Machine-learning estimates, not calculations

Formula; Case; Method; Migration barrier [eV]
3C-silicon carbide; diffusion of interstitial Cr, q=0; surrogate DFT (r2SCAN); 3.18